Compound  Symmetry  System  Theory  Remark  Result
monoclinic Sc₂Ti₃N₆  No. 12  substitutional aluminum impurity at the scandium site (Al_Sc)  ML-r²SCAN with HSE06 band edges  further charges may be stable  (+1/0) level relative to the valence band maximum 0.01 eV
monoclinic CsNaYbAm₂O₅  No. 9  -  ML-DFT (r2SCAN)  -  formation enthalpy -2.72 eV per atom
NaZnSb3P  Pnma  temperature: 300  ML-DFT (r2SCAN)  -  mean κ_lat at room temperature with no phonon–isotope scattering (r2SCAN phonon BTE) 0.96 W/mK
Nb₃Si₂(110)/aluminum antimonide (111)B, fit 3  -  -  ML-r²SCAN+rVV10 with HSE06 band edges  this method failed a lab check  Schottky barrier height for electrons 1.05 eV
melt-quenched amorphous Hf₅₈In₁₂Sb₃₀ (at.%)  -  -  ML-r²SCAN with HSE06's shift  a learned potential made the glass; this method failed a lab check  predicted Tauc bandgap E_g 2.26 eV
NbIr3 on AlN(0001)  -  -  ML-DFT (r2SCAN)  -  areal energy density of the interface 2.56 J/m²
monoclinic Cu₂GeV₂O₈  No. 5  -  ML-r²SCAN+U  -  compression modulus 75 GPa
Y3HgN  Pm-3m  (110) surface  ML-r²SCAN+rVV10  -  surface formation energy 1.52 J/m²
trigonal Cs₂PtF₆  No. 164  -  ML-DFT (r2SCAN)  -  electronic dielectric constant 2.45
glassy Ge₄₂Si₂₅Te₂₁Se₁₂ (at.%)  -  -  ML-r²SCAN+rVV10  a learned potential made the glass  energy of formation 0.07 eV per atom
monoclinic SiMoS₄  No. 6  -  ML-hybrid DFT (HSE06)  -  predicted band gap E_g 1.65 eV
trigonal RaZn₃O₄  No. 152  -  ML-G0W0 with spin-orbit coupling  -  predicted band gap E_g 3.24 eV
cobalt(0001) coating on corundum-structured gallium oxide (011̄2)  -  -  ML-r²SCAN+rVV10 with HSE06 band edges  -  Schottky barrier height for electrons 1.41 eV
BaSrPt2Sn4  Amm2  neutral Ba vacancy, Ba-rich  ML-DFT (r2SCAN)  -  formation energy E_f 3.07 eV
film of lithium(100) on strontium orthotitanate (001)  -  -  ML-r²SCAN+rVV10  this method failed a lab check  work of interfacial separation 1.13 J/m²
tetragonal Ta₈Ga₈Co₇IrRh₈  No. 119  -  ML-DFT (r2SCAN)  -  ħω_p 1.68 eV